Estimates from a network trained on simulations for known or invented materials (not first-principles results)

Calculations on BaSrCu₂S₃ (C2, monoclinic) with ML-r²SCAN yield a heat of formation of -1.46 eV per atom. With ML-r2SCAN+rVV10, we obtain for Cu₆Si₅Po₃S₁₀ (P-1, triclinic) a heat of formation of -0.41 eV per atom. With ML-r²SCAN, we obtain for Sr₂PdPt (Fm-3m, cubic) a heat of formation of -0.68 eV per atom. Calculations on Ba4In3Cu3Hg2S12 (Fddd) with ML-r2SCAN+rVV10 yield a heat of formation of -1.16 eV per atom.